Surrogate-model predictions

| formula | functional | remark | result |
|---|---|---|---|
| Ir(111) on a VC(001) substrate | ML-predicted r2SCAN+rVV10 | this method has passed no lab check, and failed one on pairs that react | work of separation (WoS) 3.09 J m⁻² |
| cubic PdCu3(100)/SiO2(001) (P4_12_12) interface | ML-predicted r2SCAN+rVV10 | this method failed a lab check: work of separation | work of interfacial separation 1.69 J m⁻² |
| SiO2(001) (I-42d)/monoclinic ScTaO4(110) interface | ML-predicted r2SCAN+rVV10 | - | work of interfacial separation 2.04 J m⁻² |
| cubic LaH2(111)/rhombohedral KLaTe2(10-14) interface | ML-predicted r2SCAN+rVV10 | this method failed a lab check: work of separation | work of interfacial separation 0.79 J m⁻² |
| tetragonal PdHg(101)/trigonal Ni2In3(01-11) interface | ML-predicted r2SCAN+rVV10 | - | work of interfacial separation 1.9 J m⁻² |
| P6/mmm LaCu2(0001) on I4/mmm In(101) | ML-predicted r2SCAN+rVV10 | - | work of interfacial separation 2 J m⁻² |
| rhombohedral Sb(0001)/cubic TbHg(111) interface | ML-predicted r2SCAN+rVV10 | - | work of interfacial separation 1.99 J m⁻² |
| cubic LaZn(100)/cubic ScPtSb(110) interface | ML-predicted r2SCAN+rVV10 | this method failed a lab check: work of separation | work of interfacial separation 2.31 J m⁻² |
| P-3m1 HfTe2(0001) on P63/mmc TaS2(0001) | ML-predicted r2SCAN+rVV10 | - | work of interfacial separation 0.35 J m⁻² |
| hexagonal Co(10-10)/tetragonal Nb4O5(100) interface | ML-predicted r2SCAN+rVV10 | - | work of interfacial separation 3.7 J m⁻² |
| trigonal Ti2O(10-10)/orthorhombic Ca2Si(100) interface | ML-predicted r2SCAN+rVV10 | this method failed a lab check: work of separation | work of interfacial separation 2.2 J m⁻² |
| α-Al(110)/tetragonal Nb3B2(110) interface | ML-predicted r2SCAN+rVV10 | - | work of interfacial separation 3.82 J m⁻² |
| tetragonal YPO4(110)/hexagonal AlN(10-10) interface | ML-predicted r2SCAN+rVV10 | - | work of interfacial separation 1.19 J m⁻² |
| hexagonal Tm(0001)/marcasite-type NiSb2(010) interface | ML-predicted r2SCAN+rVV10 | - | work of interfacial separation 2.84 J m⁻² |
| tetragonal MoO2(100)/rhombohedral Ti2O3(01-12) interface | ML-predicted r2SCAN+rVV10 | - | work of interfacial separation 2.68 J m⁻² |
| Cmmm Nb5B6(010) on F-43m GaN(110) | ML-predicted r2SCAN+rVV10 | this method failed a lab check: work of separation | work of interfacial separation 3.71 J m⁻² |
| Rh(111) on a W-terminated WC(0001) substrate | ML-predicted r2SCAN+rVV10 | this method has passed no lab check, and failed one on pairs that react | work of separation (WoS) 5.76 J m⁻² |
| CrB-type NiB(010)/trigonal BaMg2Sb2(10-11) interface | ML-predicted r2SCAN+rVV10 | this method failed a lab check: work of separation | work of interfacial separation 1.11 J m⁻² |
| cubic Cu3Au(111)/CsCl-type NdZn(111) interface | ML-predicted r2SCAN+rVV10 | - | work of interfacial separation 2.59 J m⁻² |
| fluorite-type NiSi2(111)/hexagonal BeO(11-20) interface | ML-predicted r2SCAN+rVV10 | this method failed a lab check: work of separation | work of interfacial separation 0.46 J m⁻² |
| cubic LaZn(110)/monoclinic ZnSiO3(100) interface | ML-predicted r2SCAN+rVV10 | this method failed a lab check: work of separation | work of interfacial separation 2.67 J m⁻² |
| bcc Mo(110)/monoclinic Ag2ZnSiO4(010) interface | ML-predicted r2SCAN+rVV10 | this method failed a lab check: work of separation | work of interfacial separation 2.39 J m⁻² |
| Au(111) on Sr2TiO4(001) (K2NiF4 structure) | ML-predicted r2SCAN+rVV10 | this method failed a lab check: a work of adhesion's change between two substrates | work of separation (WoS) 0.81 J m⁻² |
| Ta(110) on KCl(001) (rock salt structure) | ML-predicted r2SCAN+rVV10 | this method failed a lab check: a work of adhesion's change between two substrates | work of separation (WoS) 0.41 J m⁻² |
| hexagonal Ti(0001)/orthorhombic Ca2Si(011) interface | ML-predicted r2SCAN+rVV10 | this method failed a lab check: work of separation | work of interfacial separation 1.97 J m⁻² |
| cubic GaP(110)/cubic ScN(100) interface | ML-predicted r2SCAN+rVV10 | - | work of interfacial separation 0.59 J m⁻² |
| orthorhombic Nb2B3(010)/tetragonal NbTe4(110) interface | ML-predicted r2SCAN+rVV10 | - | work of interfacial separation 2.38 J m⁻² |
| tetragonal W5Si3(110)/cubic NaCl(110) interface | ML-predicted r2SCAN+rVV10 | this method failed a lab check: work of separation | work of interfacial separation 0.71 J m⁻² |
| trigonal TiSe2(0001)/tetragonal Ba2OTe(001) interface | ML-predicted r2SCAN+rVV10 | this method failed a lab check: work of separation | work of interfacial separation 0.43 J m⁻² |
| monoclinic TaSb2(001)/monoclinic Cu2SiS3(010) interface | ML-predicted r2SCAN+rVV10 | this method failed a lab check: work of separation | work of interfacial separation 1.98 J m⁻² |
| P63/mmc Ti3SiC2(10-12) on P42/mnm MgH2(110) | ML-predicted r2SCAN+rVV10 | this method failed a lab check: work of separation | work of interfacial separation 1.68 J m⁻² |
| Im-3m Nb(110) on F-43m Li2AgSb(110) | ML-predicted r2SCAN+rVV10 | this method failed a lab check: work of separation | work of interfacial separation 2.5 J m⁻² |